Estimates, from a fitted model

# ML-estimated thermal expansion coefficient [ppm/K]
Li4I is 41.0
cesium zinc trifluoride (CsZnF₃) is 20.6
BiSiO₃F is 10.4
SrMgSi₂O₆ is 9.8
AsI₆CO₃F₆ is 29.5
Cu₃C is 13.3
Cr₀.₂Ni₀.₈N₀.₇₃ is 10.9
BaTb2MgO5 is 11.2
InCr is 14.7
Mn₂Na₂TeO₆ is 16.6
Fe₂O₀.₄₆₀₆N₀.₁₉₇₄C₀.₂₆₂ is 15.3
Co₂O is 12.2
Zr₃Ga₂Mg₃O₁₂ is 7.5
FeCO₃F is 12.6
As₅ClO₇ is 29.5
Sc₂Zr₂O₇ is 8.8